| Crystal | Space group | System | Theory | Remark | Result |
|---|---|---|---|---|---|
| Fm-3m Al(100) on Fd-3m CoAl2O4(100) | - | - | ML-r²SCAN+rVV10 with HSE06 band edges | this method failed a lab check | electron Schottky barrier 2.45 eV |
| Zn4SeTe3 | P-43m | Te on Zn's site, in the growth that favours it most | ML-r²SCAN with HSE06 band edges | further charges may be stable | ΔH$_f$ (E$_F$ = E$_{VBM}$ + E$_g$/2) 1.97 eV |